Machine-learning estimates for real and hypothetical materials:

C14H26Mo2N3LiO17 (P1, triclinic) | ML-r2SCAN+U+rVV10 shifted to the HSE06 gap | static refractive index n(0): 1.73
Ba6SeS5 (C2/m, monoclinic) | ML-r2SCAN+rVV10 shifted to the HSE06 gap | static refractive index n(0): 2.12
BiSnF5 (Cc, monoclinic) | ML-r2SCAN shifted to the HSE06 gap | static refractive index n(0): 1.80
Cd2ThBa2As4 (C2/m, monoclinic) | ML-r2SCAN+rVV10 shifted to the HSE06 gap | static refractive index n(0): 3.37
ZrHf2S6 (C2/m, monoclinic) | ML-r2SCAN+rVV10 shifted to the HSE06 gap | static refractive index n(0): 2.77
Cs4Al2S5 (P-1) | ML-r2SCAN+rVV10 shifted to the HSE06 gap | static refractive index n(0): 1.92
C13H8Br2IClO (P-1, triclinic) | ML-r2SCAN+rVV10 shifted to the HSE06 gap | static refractive index n(0): 1.89
InTl3Rb2Br6 (C2/m, monoclinic) | ML-r2SCAN+rVV10 shifted to the HSE06 gap | static refractive index n(0): 2.01